Values estimated by a neural network for materials that may not exist (not calculations).

ML-r²SCAN+rVV10 run on monoclinic C6H8N4S (space group P21/c, monoclinic) finished: hole density-of-states effective mass = 8.0 m_0
ML-r²SCAN+rVV10 run on tetragonal MgAs4(100) with a cubic TiN(100) overlayer finished: interface dipole Δ = -1.39 eV